Surrogate-model predictions

Formula, Symmetry, System, Theory, Result
monoclinic HfO2, P21/c, "titanium replacing a hafnium atom next to an extra, interstitial chromium atom", surrogate HSE06, binding energy for Ti_Hf(0) + Cr_i(+1) → Ti_Hf–Cr_i(+1) 0.47 eV
4H-SiC, -, interstitial Na atom immediately neighbouring the Ag-on-Si substitution, ML-predicted HSE06, binding energy (attraction positive) for Ag_Si(0) + Na_i(+1) → Ag_Si–Na_i(+1) 0.47 eV
wurtzite GaN, P63mc, 1NN complex of the Ta_Ga substitutional defect with Mn substituting for Ga, estimated HSE06, binding energy for all-neutral constituents 2.26 eV
θ-Al2O3, -, first-neighbour pair formed by the Mg_Al substitutional defect and an extra Mn atom between lattice sites, ML-HSE06, binding energy (positive if they attract) (Mg_Al(-1) + Mn_i(+1) → Mg_Al–Mn_i(0)) 0.83 eV
bixbyite In2O3, Ia-3, As_O substitution paired with substitutional zinc on the indium sublattice, ML-estimated HSE06, complex binding energy for total charge 0 1.4 eV
rutile SnO2, -, complex of Ca on the Sn sublattice and an interstitial Cu atom at nearest-neighbour separation, surrogate HSE06, binding energy (positive if they attract) (Ca_Sn(-2) + Cu_i(+1) → Ca_Sn–Cu_i(-1)) 1.5 eV
bixbyite Sc2O3, -, nearest-neighbour pair of interstitial C and N occupying one O site, surrogate HSE06, binding energy for E_F pinned at the conduction band's bottom -0.34 eV
alpha-SnO, P4/nmm, "nearest-neighbor pair of an extra, interstitial copper atom and potassium substituting for tin", ML-HSE06, reaction energy gain for K_Sn(-1) + Cu_i(+1) → K_Sn–Cu_i(0) 0.36 eV
"crystalline InGaZnO4, with Ga and Zn ordered in rows", -, Y on In's site next to a vacancy of Zn, ML-predicted HSE06, binding energy (positive if they attract) (Y_In(0) + v_Zn(+1) → Y_In–v_Zn(+1)) -0.02 eV
β-Si3N4, P63/m, Ag_Si-B_Si pair, estimated HSE06, binding energy of the 0 complex 0.99 eV
wurtzite AlN, -, In on the Al site beside a Ge atom occupying an Al site, surrogate HSE06, binding energy (positive if they attract) (Fermi level at the conduction band's bottom) 0.17 eV
zinc-blende SiGe, F-43m, "As replacing a Si atom next to a Li_i interstitial, an ordered alloy", ML-HSE06, binding energy (positive if they attract) (Fermi level at the valence band's top) -0.35 eV
MgO, Fm-3m, "complex of F substituting for O and an extra, interstitial Li atom", ML-predicted HSE06, E_B (neutral) 0.33 eV
zinc-blende InP, -, nearest-neighbour configuration of substitutional Zn on the In site and As on the In sublattice, ML-HSE06, binding energy (attraction positive) for As_In(+1) + Zn_In(-1) → As_In–Zn_In(0) 0.33 eV
zinc-blende GaAs, -, B_Ga-La_Ga complex, ML-predicted HSE06, binding energy (positive if they attract) (between neutral defects) 0.28 eV
rhombohedral LaAlO3, -, F substituting for O and Re occupying one La site side by side, ML-estimated HSE06, complex binding energy with E_F at the valence band's top -1.43 eV
wurtzite ZnO, -, single S atom replacing O next to a single Mo atom replacing Zn, estimated HSE06, binding energy of the +1 complex 0.09 eV
β-Ga2O3, -, complex of Te on the O site and a V_O vacancy, estimated HSE06, energy gain upon Te_O(+4) + v_O(+2) → Te_O–v_O(+6) -1.37 eV
hexagonal La2O3, -, first-neighbour pair formed by the O monovacancy and interstitial Na, ML-estimated HSE06, binding energy for v_O(+1) + Na_i(+1) → v_O–Na_i(+2) -0.03 eV
α-quartz SiO2, -, 1NN complex of a single Cu interstitial with an extra C atom between lattice sites, estimated HSE06, binding energy of the pair in charge state +1 0.93 eV
monoclinic ZrO2, P21/c, Se on O's site next to interstitial H, estimated HSE06, binding energy (positive if they attract) (Se_O(+2) + H_i(+1) → Se_O–H_i(+3)) -0.04 eV
wurtzite BeO, -, vacancy of Be next to interstitial Cu, ML-estimated HSE06, binding energy (positive if they attract) (v_Be(-2) + Cu_i(+2) → v_Be–Cu_i(0)) 4.62 eV
HfZrO4, Pc, "extra Mn atom between lattice sites directly beside a single Sc atom replacing Hf, an ordered alloy", surrogate HSE06, binding energy in the neutral charge state 3.36 eV
cubic BAs, -, complex of In substituting for B and Mg in place of one B atom, ML-HSE06, neutral-state association energy 0.1 eV
diamond cubic Si, -, complex of an O_Si substitution and interstitial Ni, ML-predicted HSE06, binding energy for O_Si(+1) + Ni_i(0) → O_Si–Ni_i(+1) 0.61 eV
rutile GeO2, P42/mnm, first-neighbour pair formed by a single Be atom replacing Ge and a single O interstitial, estimated HSE06, "energy lowering upon pairing, Be_Ge(0) + O_i(+1) → Be_Ge–O_i(+1) 1.92 eV"
rutile TiO2, -, hydrogen interstitial beside a Sc_Ti substitution, ML-estimated HSE06, defect-pair binding energy for Sc_Ti(0) + H_i(+1) → Sc_Ti–H_i(+1) 0.04 eV
CuAu-I ordered InGaAs2, -, "single B atom replacing Ga directly beside Hf on the In sublattice, an ordered alloy", ML-HSE06, binding energy (positive if they attract) (B_Ga(0) + Hf_In(+1) → B_Ga–Hf_In(+1)) -0.05 eV
zinc-blende GaP, -, Sn_Ga-Li_i pair, estimated HSE06, fixed-charge binding energy for Sn_Ga(+1) + Li_i(+1) + 2 e⁻ → Sn_Ga–Li_i(0) 0.01 eV
cubic Y2O3, Ia-3, N on O's site next to Sb on Y's site, ML-estimated HSE06, "energy lowering upon pairing, N_O(+2) + Sb_Y(+2) → N_O–Sb_Y(+4) -0.41 eV"
molybdenite (MoS2), P63/mmc, chlorine in place of one sulfur atom paired with interstitial carbon, ML-HSE06, defect-pair binding energy for Cl_S(+1) + C_i(0) → Cl_S–C_i(+1) 0.56 eV